Estimates, from a fitted model

Columns: ML-estimated atomic volume [Å³/atom]; ML-estimated coefficient of linear thermal expansion [10⁻⁶/K]; ML-estimated Young's modulus [GPa]; ML-estimated Debye temperature [K]; ML-estimated highest phonon frequency [cm-1]
Sr0.4Eu0.6MoO3 12.67 9.2 203 463 702
Ba6Sm6Bi4Se3O18 19.17 12.6 98 273 576
ScRuGa2 15.93 12.3 153 331 280
K8NiMo3P4O24 15.16 19.6 52 326 1209
Ba4InNbO8 16.42 11.7 127 341 695
Na7Cl3O2 (space group I4/mmm) 18.85 29.3 49.5 369 387
K1.7Rb0.3MgC2O6 12.69 22.0 70 419 1416
Cs4EuP2S8 31.2 24.2 24.1 164 564
AlSr6SiO7 17.16 13.0 122 406 726
SrPr2CuO5 14.18 10.5 153 394 634
Rb2Sr2Cr3O12 16.34 21.4 42.9 277 971
MgMo 17.99 10.8 123 348 317
Cu2PHO4 11.07 13.8 64 330 2357
PtH12C5N2Cl2 10.46 28.2 17.3 243 3415
Ag2CaSn0.7Zr0.3Si2O7F2 13.22 9.2 90 376 1041
Rb4W2Cl10O 27.8 31.4 21.7 158 555